Estimates from a network trained on simulations for known or invented materials (not simulated directly):

Within ML-r2SCAN meta-GGA, TaMnIn11 [C2/m] is found to have a plasma frequency of 3.49 eV.